Rough figures, taken from calculations and perturbed at random.

With approximate HSE, the trap depth E_c − E_t (0/2-) for the V_Si–V_Si center in zincblende Si0.5Ge0.5 (an ordered alloy) (remark: v_Si–v_Si(0) can rearrange into a lower defect; v_Si–v_Si(-2) can rearrange into a lower defect; v_Si–v_Si can rearrange into a lower defect) is 0.36 eV.
Checked the approximate HSE pairing energy (neutral pair from neutral constituents, positive = bound) for the F_i–Hf_Zr center in monoclinic zirconium dioxide (P21/c, no. 14) (remark: Hf_Zr–F_i can rearrange into a lower defect; the host may rearrange around F_i(0); F_i can rearrange into a lower defect) and got -0.4 eV.
The approximate HSE prediction for the migration barrier in all three dimensions of In migration by the vacancy mechanism in MgO (Fm-3m, rock-salt, on Mg's site, paired with a vacancy of Mg, charge -1) is about 2.55 eV.
Modelling a Fm-3m LiI (100)/F-43m ScAuSn (100) junction with approximate r2SCAN+rVV10 with HSE06 band edges, one finds that the VBO (LiI relative to ScAuSn) is about -2.65 eV.
We report the approximate HSE highest saddle-point energy for solute jumps for titanium-vacancy-assisted migration of titanium-site tin in tetragonal TiO2 (titania) (P42/mnm, no. 136, rutile, charge state -4) as 2.14 eV.
